# Surrogate-model predictions for real and hypothetical materials

With ML-r2SCAN+rVV10, we obtain for Hf as a dilute alloying solute in Sb [R-3m] an enthalpy of solution from the pure element of 0.71 eV.

With ML-r²SCAN, we obtain for a dilute Ag solute in Al [P63/mmc] an enthalpy of solution from the pure element of 0.28 eV.

Calculations on Mg as a dilute alloying solute in Ag with ML-r²SCAN yield an enthalpy of solution from the pure element of -0.55 eV.

With ML-r²SCAN, we obtain for Cu as a dilute alloying solute in Zn [I41/amd] an enthalpy of solution from the pure element of 0.14 eV.

With ML-r²SCAN, we obtain for a dilute Mn solute in Ca [Im-3m] an enthalpy of solution from the pure element of 0.73 eV.

Calculations on a dilute Si solute in Ir [Fm-3m] with ML-r²SCAN yield an enthalpy of solution from the pure element of -0.43 eV.

Calculations on Al as a dilute alloying solute in Nb with ML-r²SCAN yield an enthalpy of solution from the pure element of -0.75 eV.

With ML-r²SCAN, we obtain for a dilute Mn solute in Hf [P6/mmm] an enthalpy of solution from the pure element of 0.48 eV.